Estimates, from a fitted model

# ML-estimated thermal conductivity κ [W m⁻¹ K⁻¹]; ML-estimated hardness [gigapascals]; ML-estimated enthalpy of formation from the elements [eV atom⁻¹]; ML-estimated highest optical mode frequency [cm-1]; ML-estimated T_m [K]
rhombohedral BaIn2GeS6 (R3, No. 146), 0.8 3.6 -1.07 409 1275
NaLaCdF6, 1.7 1.8 -3.44 434 1229
CaHfP2O8, 3.6 7.6 -3.18 1179 1742
Er1.94Sm0.06Ge2O7, 3.5 9 -2.94 897 1900
Fe0.07Cr1.93O3, 12 22 -2.33 678 2313
Na3In2As3, 1.8 2.0 -0.46 229 1081
Na2YLuF8, 3.4 2.1 -4.00 450 1182
HgMg(CS3)2, 1.3 1.4 -0.34 1174 719